Within ML-r2SCAN+rVV10, rhombohedral HgZnS₂ in R3m, rhombohedral (300 K) is found to have a phonon thermal conductivity of the isotopically pure crystal of 1.68 W/m-K.

Within ML-r2SCAN, a (100) slab of orthorhombic La₂Mo₃O₁₂ (lanthanum(III) molybdate) in Pbcn, orthorhombic (from the bulk band edges) is found to have an ionisation energy of 8.18 eV.

Within ML-r2SCAN+rVV10 with HSE06 band edges, Zr₂Se(110) (Pnnm) on PbSe(100) (Fm3̄m) (remark: this method failed a lab check) is found to have an n-type Schottky barrier of -0.06 eV.

Within ML-r2SCAN+rVV10 with HSE06 band edges, a missing oxygen atom in monoclinic C₁₃H₈N₂OTe in C2, monoclinic (remark: further charges may be stable) is found to have an E(−1/0) - E_VBM of 2.36 eV.

The interchange of one Fe atom and one Mo atom in hexagonal MoFeSi in P6̄2m, hexagonal (charge: 0) was studied in ML-r2SCAN, where its formation energy of a pair of neighbouring anti-site defects equals 1.09 eV.

orthorhombic Ba₄Co₃O₁₀ in Cmce, orthorhombic was studied in ML-r2SCAN, where its ion-clamped dielectric constant equals 6.54.

A (201) slab of tetragonal BiAlSe₂ in P4/mmm, tetragonal was studied in ML-r2SCAN+rVV10, where its work function Φ equals 4.64 eV.

Interstitial Sn in SnS2 in I-42d (in the growth that favours it most) was studied in ML-r2SCAN with HSE06 band edges (remark: further charges may be stable), where its formation energy for EF in the middle of the band gap equals 1.10 eV.

LaRh2As in Pnma was studied in ML-r2SCAN, where its bulk modulus equals 134 GPa.

A neutral O vacancy in ZrTiInO in P21/c (O-rich) was studied in ML-r2SCAN, where its formation enthalpy equals 5.92 eV.

the Al₀.₆₈₇₅Ga₀.₃₁₂₅As₀.₉₃₇₅Sb₀.₀₆₂₅/Ga₀.₅Al₀.₅As heterojunction, pseudomorphic on GaAs(001) was studied in ML-HSE06 + spin-orbit coupling (remark: this method failed a lab check), where its Ev(Al₀.₆₈₇₅Ga₀.₃₁₂₅As₀.₉₃₇₅Sb₀.₀₆₂₅) - Ev(Al₀.₅Ga₀.₅As) equals 0.05 eV.

trigonal Hf₃Ta₄IrC₂N₄ in P312, trigonal was studied in ML-PBEsol, where its predicted band gap Eg equals 0.00 eV.

Te on In's site in Cd5In2Te8 in I-4m2 was studied in ML-HSE06 (remark: further charges may be stable), where its E(−1/0) - E_VBM equals 0.90 eV.

Within ML-r2SCAN+rVV10, quasi-harmonic to first order, monoclinic KGdGeS₄ in P2₁, monoclinic is found to have a r2SCAN-calculated average linear thermal expansivity at T = 300 K of 18.8 ppm/K.

Within ML-HSE06 on a learned potential's paths, V(H) migration in triclinic C₂₆H₂₀O₄ in P1̄, triclinic (ion charge: 3, path: the easiest) is found to have a migration barrier of 0.75 eV.

orthorhombic PbTiO₂F in Pnma, orthorhombic was studied in ML-r2SCAN, where its E_f equals -2.63 eV atom⁻¹.

rhombohedral Cd₁₂Zn₄SeS₁₅ in R3m, rhombohedral was studied in ML-r2SCAN, where its G-modulus equals 19.7 GPa.

Pb(001) on a C(110) (diamond structure) substrate was studied in ML-r2SCAN+rVV10 (remark: this method failed a lab check), where its work of separation W_sep equals 1.89 J/m^2.

orthorhombic Ca₃Zn₂O₅ in Pbam, orthorhombic was studied in ML-r2SCAN, where its mh equals 1.90 m0.

Within ML-r2SCAN, orthorhombic W₃CrRu₈ in Pmmm, orthorhombic is found to have a bulk modulus of 300 GPa.

Within ML-r2SCAN with HSE06 band edges, the TaNi₃/CdTe(110) interface (remark: this method failed a lab check) is found to have an n-type Schottky barrier of 0.01 eV.

A (101̄0) slab of hexagonal Fe₅Ga₄ in P6₃/mcm, hexagonal was studied in ML-r2SCAN, where its hydrogen adsorption energy calculated with the r²SCAN functional equals -0.60 eV.

Within ML-r2SCAN+rVV10 with HSE06 band edges, P63/mmc LaSeF(10-14) on Fm-3m PbS(100) is found to have an Ev(LaSeF) - Ev(PbS) of -1.07 eV.

Within ML-r2SCAN+D3, a-GeTeS (atomic ratio Ge:Te:S = 19:49:32) (remark: a learned potential made the glass) is found to have a predicted electronic band gap ignoring tail states of 1.25 eV.